# A fitted model's guesses for materials that may not exist (not simulated directly)

ML-r²SCAN+rVV10 run on cubic Si (111) covered by hexagonal PtSb (10-10) finished: minimum distance across the interface d_min = 2.39 angstrom
ML-r²SCAN+rVV10 run on tetragonal Nb3Si (110) covered by trigonal Ge2Sb2Te5 (0001) finished: minimum distance across the interface d_min = 2.72 angstrom
ML-r²SCAN+rVV10 run on orthorhombic YBO3 (100) covered by fcc Cu (110) finished: minimum distance across the interface d_min = 2.02 angstrom
ML-r²SCAN+rVV10 run on trigonal Tm2O2S (0001) covered by fcc Cu (110) finished: minimum distance across the interface d_min = 2.01 angstrom